{"compound": "Ti7N8", "space_group": "P-1", "method": "ML-r2SCAN meta-GGA", "elastic stiffness C44 [GPa]": 182.5}
{"compound": "Hf(Si2O5)(SiO4)", "space_group": "Cc", "method": "ML-r2SCAN meta-GGA", "elastic stiffness C44 [GPa]": 35.4}
{"compound": "Bi6BeCr2O16", "space_group": "C2", "method": "ML-r2SCAN meta-GGA", "elastic stiffness C44 [GPa]": 25.9}
{"compound": "Ca23Mn7AtS21N", "space_group": "Cmcm", "method": "ML-r2SCAN meta-GGA", "elastic stiffness C44 [GPa]": 32.8}